KBi(NO3)Cl3 in P21/c, #14 | ML-r2SCAN | cohesive energy with spin-orbit coupling: 3.31 eV/atom
KAgPtF6 in P312, #149 | ML-r2SCAN | cohesive energy with spin-orbit coupling: 3.48 eV/atom
Hf9Mn2Zn6Co2Pt5 in P4/mmm, #123 | ML-r2SCAN | cohesive energy with spin-orbit coupling: 4.97 eV/atom
CaRu5Au2 in Immm, #71 | ML-r2SCAN | cohesive energy with spin-orbit coupling: 4.92 eV/atom
O2AgAuGa in P63mc, #186 | ML-r2SCAN | cohesive energy with spin-orbit coupling: 3.92 eV/atom
HfNb2N2 in Immm, #71 | ML-r2SCAN | cohesive energy with spin-orbit coupling: 6.99 eV/atom
La6Bi2Te3S in C2/m, #12 | ML-r2SCAN+rVV10 | cohesive energy with spin-orbit coupling: 4.98 eV/atom
Mg2Au4Sn3Ge in P-4m2, #115 | ML-r2SCAN | cohesive energy with spin-orbit coupling: 3.29 eV/atom
Ag5ICl in C2/m, #12 | ML-r2SCAN | cohesive energy with spin-orbit coupling: 2.52 eV/atom
SrHo2Nb28Ge7Te31 in R3m | ML-r2SCAN+rVV10 | cohesive energy with spin-orbit coupling: 4.96 eV/atom
ScGaGe in P-62m, #189 | ML-r2SCAN | cohesive energy with spin-orbit coupling: 4.08 eV/atom
P4Au2Sn in C2/m, #12 | ML-r2SCAN | cohesive energy with spin-orbit coupling: 3.47 eV/atom
CaY2Sc3RhIr2 in P422, #89 | ML-r2SCAN | cohesive energy with spin-orbit coupling: 5.23 eV/atom
Si9Te16 in P2/m | ML-r2SCAN+rVV10 | cohesive energy with spin-orbit coupling: 3.16 eV/atom
Fe5Ni2Mn in I4/mmm, #139 | ML-r2SCAN | cohesive energy with spin-orbit coupling: 4.44 eV/atom
potassium bromide in Cmcm, #63 | ML-r2SCAN+rVV10 | cohesive energy with spin-orbit coupling: 3.09 eV/atom